Formula & Space group & System & Functional & Lattice thermal conductivity κl in the absence of isotopic disorder [W m-1 K-1] \\
\hline
C₁₆H₁₄N₂O & P-1 & 300 K & ML-r2SCAN meta-GGA & 1.76 \\